Surrogate-model predictions

rutile GeO2, In on Ge's site next to N on O's site | ML-predicted HSE06 | binding energy (positive if they attract) (Fermi level at the conduction band's bottom): -0.75 eV
polar orthorhombic HfO2 [Pca21], Mg_Hf-W_Hf complex | surrogate HSE06 | neutral-state association energy: 5.14 eV
h-BN [P63/mmc], 1NN complex of a single H interstitial with the Hf-on-B substitution | estimated HSE06 | binding energy of the complex formed via Hf_B(0) + H_i(-1) → Hf_B–H_i(-1): 1.31 eV
cubic BAs [F-43m], Na_B-Co_i pair | ML-HSE06 | binding energy (positive if they attract) (Na_B(0) + Co_i(+1) → Na_B–Co_i(+1)): 0.77 eV
C [Fd-3m], nearest-neighbour pair of Ge at a site normally held by C and Zn substituting for C | ML-predicted HSE06 | binding energy (positive if they attract) (between neutral defects): 1.96 eV
bixbyite In2O3, first-neighbour pair formed by Ge on the In sublattice and an extra Cl atom between lattice sites | ML-HSE06 | fixed-charge binding energy for Ge_In(+1) + Cl_i(+1) → Ge_In–Cl_i(+2): -0.14 eV
wurtzite GaN [P63mc], one O atom in an interstitial position as a nearest neighbour of Mn on the Ga sublattice | ML-HSE06 | binding energy for E_F pinned at the valence band's top: 0.28 eV
Hf0.5Zr0.5O2 in hafnia's polar orthorhombic form, with Hf and Zr in alternate (001) planes, first-neighbour pair formed by Al substituting for Hf and the N interstitial | ML-HSE06 | binding energy for Al_Hf(-1) + N_i(0) → Al_Hf–N_i(-1): 0.59 eV